Estimated by a model fitted to DFT

Crystal & Space group & System & Functional & Remark & Result \\
\hline
4H-SiC & P6$_{3}$mc, hexagonal & pair made of indium incorporated on the carbon sublattice and manganese incorporated on the carbon sublattice & ML-HSE06 & shallow levels aren't counted & transition level ε(+1/0) measured from the VBM 1.45 eV \\
α-Al$_2$O$_3$ & - & $\mathrm{Cl_{O}}$–$\mathrm{Fe_{i}}$ center & ML-HSE06 & shallow levels aren't counted & transition level ε(+2/+1) measured from the VBM 4.4 eV \\